Machine-learning estimates, not calculations

With ML-HSE06, we obtain for Al on Zn's site next to In on Zn's site in zinc-blende ZnS [F-43m] a binding energy (positive if they attract) (between neutral defects) of 0.17 eV.
Calculations on carbon migration by the vacancy mechanism in W [Im-3m] (bcc, on W's site, paired with a vacancy of W) with surrogate r2SCAN yield a rate-limiting migration barrier of 1.9 eV.
With ML-estimated HSE06, we obtain for Sn at a site normally held by W paired with Sc occupying one W site at nearest-neighbour distance in bulk 2H-WSe2 a pair binding energy at total charge -1 of 0.35 eV.
With estimated HSE06, we obtain for migration of interstitial Au in Si2N2O [Cmc21] (orthorhombic, charge 0) a long-range migration barrier of 0.5 eV.
With ML-estimated HSE06, we obtain for C on N's site next to In on Al's site in wurtzite AlN (remark: shallow levels aren't counted) a thermodynamic charge transition level (+4/+3) from the valence band of 0.32 eV.
With surrogate r2SCAN, we obtain for interstitially diffusing Sb [+1] in Al2O3 [C2/m] (θ-phase) a long-range migration barrier of 0.49 eV.
Calculations on one C atom in place of a host La atom next to Fe occupying one La site in hexagonal La2O3 with ML-estimated HSE06 (remark: shallow levels aren't counted) yield a +5/+4 ionization level above the VBM of 0.08 eV.
Calculations on the C-on-O substitution as a nearest neighbour of an extra O atom between lattice sites in beta-Ga2O3 with ML-predicted HSE06 (remark: shallow levels aren't counted) yield a CBM-referenced depth of ε(0/-2) of 0.39 eV.